Output of a DFT surrogate for known or invented materials (not simulated directly)

Formula; Method; Remark; Predicted Eg (with band tails) [eV]
amorphous Ge73Sr15Ta12 oxynitride with 37% N; ML-r2SCAN; a learned potential made the glass; 2.69